Machine-learning estimates, not calculations

ScSi(010) deposited on Y2BiO2(001) by surrogate r2SCAN+rVV10 -> work of separation per unit area 1.69 J m-2
BaNb4O6(100) deposited on Al(100) by surrogate r2SCAN+rVV10 -> work of separation per unit area 2.07 J m-2
Sn(101) deposited on VB2(10-11) by surrogate r2SCAN+rVV10 -> work of separation per unit area 1.64 J m-2
MgAg(111) deposited on InSe(0001) (P6_3/mmc) by surrogate r2SCAN+rVV10 (remark: this method failed a lab check: work of separation) -> work of separation per unit area 0.56 J m-2
Co(0001) on ZrO2(100) (polar orthorhombic hafnia structure) by surrogate r2SCAN+rVV10 (remark: this method failed a lab check: a work of adhesion's change between two substrates) -> interface separation energy 1.48 J m-2
Fddd BaAu2P4(001) on Fm-3m CeO2(111) by surrogate r2SCAN+rVV10 -> work of separation per unit area 1.02 J m-2
Fm-3m Ir(100) on Pnnm CaCl2(010) by surrogate r2SCAN+rVV10 (remark: this method failed a lab check: work of separation) -> work of separation per unit area 0.9 J m-2
P63/mmc GaS(0001) on P21/m ZrS3(001) by surrogate r2SCAN+rVV10 -> work of separation per unit area 0.24 J m-2
NiFe2O4(100) [spinel (110)] deposited on Cs2PtCl6(110) by surrogate r2SCAN+rVV10 -> work of separation per unit area 0.38 J m-2
Ag(111) deposited on MnIr(101) by surrogate r2SCAN+rVV10 -> work of separation per unit area 2.71 J m-2
LaMg(110) deposited on LaCuO3(11-20) by surrogate r2SCAN+rVV10 -> work of separation per unit area 7.98 J m-2
P-4m2 CdZnTe2(001) [zincblende (100)] on I-43m Ca4Al6O13(100) by surrogate r2SCAN+rVV10 -> work of separation per unit area 0.78 J m-2
R-3c LaAlO3(01-12) on Pnma MoO3(100) by surrogate r2SCAN+rVV10 -> work of separation per unit area 0.52 J m-2
P63/mmc AlTi4N3(0001) on Fm-3m PrH2(111) by surrogate r2SCAN+rVV10 -> work of separation per unit area 2.41 J m-2
6H SiC(0001)B deposited on cubic ZrO2(111) by surrogate r2SCAN+rVV10 -> work of separation per unit area 2.51 J m-2
4H SiC(11-20) on P21/m TiS3(001) by surrogate r2SCAN+rVV10 -> work of separation per unit area 0.86 J m-2
YGa2(0001) deposited on CaAg(001) by surrogate r2SCAN+rVV10 -> work of separation per unit area 1.8 J m-2
CuS(0001) deposited on ThCu2P2(10-11) by surrogate r2SCAN+rVV10 (remark: this method failed a lab check: work of separation) -> work of separation per unit area 1.38 J m-2
Hf3Ge2(110) deposited on AlNbO4(110) by surrogate r2SCAN+rVV10 (remark: this method failed a lab check: work of separation) -> work of separation per unit area 2.26 J m-2
Ti2GaN(0001) deposited on Nb2C(201) by surrogate r2SCAN+rVV10 -> work of separation per unit area 4.52 J m-2
NiMnSb(111) deposited on Cu(110) by surrogate r2SCAN+rVV10 -> work of separation per unit area 3.33 J m-2
In(001) deposited on Ba2SnO4(001) by surrogate r2SCAN+rVV10 (remark: this method failed a lab check: work of separation) -> work of separation per unit area 0.63 J m-2
Li(100) deposited on AlF3(01-12) by surrogate r2SCAN+rVV10 (remark: this method failed a lab check: work of separation) -> work of separation per unit area 1.17 J m-2
Mo5Si3(101) covered by RuAl(110) by surrogate r2SCAN+rVV10 (remark: this method has passed no lab check, and failed one on pairs that react) -> interface separation energy 4.32 J m-2